Nb (110)/ML MoSi2N4 junction; ML-r2SCAN+rVV10; work of separation without relaxation: 0.49 J m-2
Ga (010)/ML SnO junction; ML-r2SCAN+rVV10; work of separation without relaxation: 0.96 J m-2
Ga (010)/ML GeS junction; ML-r2SCAN+rVV10; work of separation without relaxation: 1.12 J m-2
TiC (100)/ML MoSi2N4 junction; ML-r2SCAN+rVV10; work of separation without relaxation: 0.39 J m-2
Sn (101)/ML GaTe junction; ML-r2SCAN+rVV10; work of separation without relaxation: 0.30 J m-2
Cu (110)/ML Bi2Se3 junction; ML-r2SCAN+rVV10; work of separation without relaxation: 1.64 J m-2
Pd (110)/ML BiOI junction; ML-r2SCAN+rVV10; work of separation without relaxation: 1.08 J m-2
PtTe2/ML GaTe junction; ML-r2SCAN+rVV10; work of separation without relaxation: 0.24 J m-2
VS2/ML GaS junction; ML-r2SCAN+rVV10; work of separation without relaxation: 0.26 J m-2
Mo (100)/ML ZrS3 junction; ML-r2SCAN+rVV10; work of separation without relaxation: 5.80 J m-2
Cu (100)/ML HfSe2 junction; ML-r2SCAN+rVV10; work of separation without relaxation: 0.94 J m-2
PtTe/ML ZrS2 junction; ML-r2SCAN+rVV10; work of separation without relaxation: 0.29 J m-2
Pd (111)/ML MoSi2N4 junction; ML-r2SCAN+rVV10; work of separation without relaxation: 0.61 J m-2
Hf (0001)/ML Bi2Te3 junction; ML-r2SCAN+rVV10; work of separation without relaxation: 3.29 J m-2
monolayer MoTe2 on IrO2(110); ML-r2SCAN+rVV10; work of separation without relaxation: 0.55 J m-2
Zr (10-10)/ML PtSe2 junction; ML-r2SCAN+rVV10; work of separation without relaxation: 4.72 J m-2